Properties predicted by machine learning for possibly hypothetical materials.

We ran ML-DFT-r2SCAN on MgNiP2O7 [#1] and found that its electronic permittivity is 2.93.

We ran ML-DFT-HSE06 on SrY8Ni3Sn4O24 [#14] and found that its electronic permittivity is 3.99.

When SrAg2S2 [#164] is calculated with ML-DFT-HSE06, the electronic permittivity is 5.73.

We ran ML-DFT-HSE06 on Bi2NiO6 [Pnnm] and found that its electronic permittivity is 6.62.

We ran ML-DFT-r2SCAN on La3SbSe6 [#58] and found that its electronic permittivity by r2SCAN is 10.1.

We ran ML-DFT-r2SCAN on CaMoO4 [F-43m] and found that its electronic permittivity by r2SCAN is 2.24.

When Fr2AgVS4 [Fddd] is calculated with ML-DFT-HSE06, the electronic permittivity is 4.04.

We ran ML-DFT-HSE06 on VO2 [#88] and found that its electronic permittivity is 6.17.